ML-r²SCAN predicts that an isolated W solute atom in body-centered cubic vanadium has a heat of solution from its element of -0.13 eV.

ML-r²SCAN+rVV10 gives IrF3(10-11) on a Hf3Ge2(110) substrate (remark: this method failed a lab check) a work of separation of 4.97 J/m².

ML-PBEsol predicts that the (310) surface of Mo4N3 [C2/m] has a work function of 4.06 eV.

ML-r²SCAN+U predicts that Ag2NiO4 [I4_1/a] has a bulk modulus of 123 GPa.